# Estimates from a network trained on simulations for known or invented materials

ML-r2SCAN with HSE06 band edges gives an O interstitial in CaGeO3 in C2/c (at the chemical potential limit most favorable to the defect) (remark: further charges may be stable) a formation energy ΔE_f with the Fermi level at the center of the bandgap of 2.46 eV.
ML-r2SCAN+rVV10 gives a-Ge33Ga24Sb43 (remark: a learned potential made the glass) a ρ of 5.68 g/cm3.
ML-r2SCAN predicts that Cr2O7Rb2 in C2/m has a hole effective mass m_h* of 10.4 m0.
ML-r2SCAN+rVV10 predicts that ML platinum disulfide supported on vanadium nitride (100) has an unrelaxed work of separation W_sep of 0.95 J/m².
ML-HSE06 gives InVO4·H2O in P-1 a predicted VBM–CBM gap of 4.76 eV.
an ML model of a learned potential gives a-Ge25Sb12S63 a ρ of 3.05 g/cm3.
ML-PBEsol gives Ca4Ge4Ti3Zr3 in R-3m an enthalpy of formation of -0.47 eV per atom.
ML-r2SCAN predicts that a dilute Si dopant in Al in P63/mmc has a heat of solution ΔH_sol from the pure element of 0.67 eV.